These calculated values have been blurred a little, so none is exact

approximate HSE06 hybrid DFT predicts that the ($\mathrm{N_{O}}$ + $\mathrm{Ga_{Sn}}$) complex in rutile SnO$_{2}$ in P4$_{2}$/mnm has a binding energy of the complex (positive means attraction) for $\mathrm{Ga_{Sn}}^{-1}$ + $\mathrm{N_{O}}^{0}$ → ($\mathrm{Ga_{Sn}}$-$\mathrm{N_{O}}$)$^{-1}$ of 0.38 eV.
approximate HSE06 hybrid DFT gives the ($\mathrm{Sn_{Hf}}$ + $\mathrm{F_{O}}$) complex in m-HfO$_{2}$ a transition level ε(-1/+1) measured from the VBM of 4.3 eV.
approximate HSE06 hybrid DFT predicts that the ($\mathrm{H_{i}}$ + $\mathrm{S_{C}}$) complex in C in Fd$\bar{3}$m has a binding energy of the complex (positive means attraction) for $\mathrm{S_{C}}^{0}$ + $\mathrm{H_{i}}^{0}$ → ($\mathrm{S_{C}}$-$\mathrm{H_{i}}$)$^{0}$ of 3.31 eV.
approximate HSE06 hybrid DFT gives the ($\mathrm{Sn_{Ga}}$ + $\mathrm{Se_{As}}$) complex in zinc-blende GaAs a binding energy of the complex (positive means attraction) for $\mathrm{Se_{As}}^{+1}$ + $\mathrm{Sn_{Ga}}^{+1}$ + 2 e⁻ → ($\mathrm{Se_{As}}$-$\mathrm{Sn_{Ga}}$)$^{0}$ of 0.11 eV.
approximate HSE06 hybrid DFT predicts that the ($\mathrm{N_{i}}$ + $\mathrm{As_{Si}}$) complex in diamond cubic Si has a binding energy of the complex (positive means attraction) for neutral defects of 0.8 eV.
approximate HSE06 hybrid DFT predicts that the ($\mathrm{Sc_{Si}}$ + $\mathrm{Cl_{C}}$) complex in 4H-SiC in P6$_{3}$mc has a transition level ε(-2/-1) measured from the VBM of 3.08 eV.
approximate HSE06 hybrid DFT gives Si on Al's site next to Si on Al's site in zinc-blende AlAs in F-43m a binding energy of the complex (positive means attraction) for Fermi energy at mid-gap of -0.33 eV.
approximate HSE06 hybrid DFT predicts that vanadium migration by the interstitial mechanism in WSe2 in P63/mmc (bulk 2H, charge +2, unpaired electrons: 3) (remark: r2SCAN's barrier changed by -0.15 eV from the smaller supercell to the larger, so it may not be converged in the cell's size; In r2SCAN, at the lowest form or the saddle, the supercell's whole layers have slid past each other by 0.3 Å, which one atom in a real crystal can't cause, so the real barrier may differ) has a migration energy barrier E$_{m}$ parallel to the (0 0 1) plane of 1.4 eV.
approximate HSE06 hybrid DFT gives the ($\mathrm{H_{i}}$ + $\mathrm{V_{Si}}$) complex in zircon-type HfSiO$_{4}$ (remark: the host may rearrange around v_Si–H_i(0); v_Si can rearrange into a lower defect) a binding energy of the complex (positive means attraction) for $\mathrm{V_{Si}}^{-1}$ + $\mathrm{H_{i}}^{+1}$ → ($\mathrm{V_{Si}}$-$\mathrm{H_{i}}$)$^{0}$ of 2.91 eV.
approximate HSE06 hybrid DFT predicts that Hf on Ga's site next to Li on Ga's site in β-Ga2O3 in C2/m has a binding energy of the complex (positive means attraction) for Fermi level at the host's own trapped hole's level of -0.19 eV.
approximate HSE06 hybrid DFT predicts that the ($\mathrm{Mg_{Ga}}$ + $\mathrm{F_{N}}$) complex in wurtzite GaN has a binding energy of the complex (positive means attraction) for Fermi energy at mid-gap of 1.78 eV.
approximate HSE06 hybrid DFT gives the ($\mathrm{V_{O}}$ + $\mathrm{C_{N}}$) complex in Si$_{2}$N$_{2}$O in Cmc2$_{1}$ a transition level ε(-1/0) measured from the VBM of 2.57 eV.
approximate HSE06 hybrid DFT gives the ($\mathrm{F_{i}}$ + $\mathrm{As_{Ge}}$) complex in diamond-cubic Ge a binding energy of the complex (positive means attraction) for $\mathrm{As_{Ge}}^{+1}$ + $\mathrm{F_{i}}^{-1}$ → ($\mathrm{As_{Ge}}$-$\mathrm{F_{i}}$)$^{0}$ of 0.85 eV.
approximate HSE06 hybrid DFT gives Sc on Al's site next to a vacancy of Al in wurtzite AlN in P63mc (remark: Sc_Al–v_Al can rearrange into a lower defect) a transition level ε(-2/-1) measured from the VBM of 2.3 eV.
approximate HSE06 hybrid DFT predicts that N on O's site next to Ti on In's site in bixbyite In2O3 in Ia-3 has a transition level ε(0/+2) measured from the VBM of 2.33 eV.
approximate HSE06 hybrid DFT predicts that a $\mathrm{Y_{Zr}}$ center in ZrHfO$_{4}$ in Pc (compositionally ordered alloy) has a transition level ε(-1/0) measured from the VBM of 0.82 eV.